Machine-learning estimates for known or invented materials

When the (023) surface of Bi2ZnZrO6 in Cmc21 is calculated with ML-r2SCAN+rVV10, the E_vac − E_VBM is 5.92 eV.